# Surrogate-model predictions for real and hypothetical materials (not simulated directly)

According to ML-r2SCAN+rVV10 with HSE06 band edges, the trigonal SrZn₂As₂(0001)/monoclinic Nb₂O₅(100) heterojunction has an Ev(SrZn₂As₂) - Ev(Nb₂O₅) of 4.0 eV. At the ML-r2SCAN+rVV10 with HSE06 band edges level, the ε-GaSe(0001)/monoclinic Ga₂O₃(100) heterojunction shows an Ev(GaSe) - Ev(Ga₂O₃) of 2.5 eV. According to ML-r2SCAN+rVV10 with HSE06 band edges, the orthorhombic MoO₃(100)/hexagonal CdS(11-20) heterojunction has an Ev(MoO₃) - Ev(CdS) of -2.4 eV. According to ML-r2SCAN+rVV10 with HSE06 band edges, the cubic CsF(100)/tetragonal CdSiAs₂(110) heterojunction has an Ev(CsF) - Ev(CdSiAs₂) of -2.2 eV.